compound	symmetry	method	γ$_{surf}$ [J/m2]
CdInSbTe(010)	Pmn2$_1$, no. 31	ML-r²SCAN+rVV10	0.35
Hg$_3$V$_2$O$_8$(20$\bar{1}$)	C2/m, no. 12	ML-r²SCAN+U	0.39